Ta2PtSe2S4 [C2/m] by ML-r2SCAN+rVV10 → predicted band-gap energy 0.00 eV
LiGa(WO4)2 [C2/m] by ML-r²SCAN → electron band mass 3.1 mₑ
MoNSeO₇ [P1, #1] by ML-r2SCAN+rVV10 (remark: without LO-TO splitting) → highest phonon wavenumber at q = 0 (without LO–TO splitting) 1434 1/cm
TlAgMgZnSe₄ [P222₁, #17] by ML-r²SCAN → shear modulus 16.9 GPa
GaTi₂Zr₂N₃ [P6₃/mmc, #194], neutral vacant nitrogen site, N-rich chemical potentials by ML-r²SCAN → formation energy 3.75 eV
La₄Pt(100) slab [P2/m, #10] by ML-RPBE → ΔE_C (RPBE) 1.68 eV
TiBrCl [Pmn21] by ML-r2SCAN+rVV10 and HSE06 → ε(0) 5.35
amorphous Al70La30 oxide by ML-r2SCAN+rVV10 (remark: a learned potential made the glass) → Young's modulus 108 GPa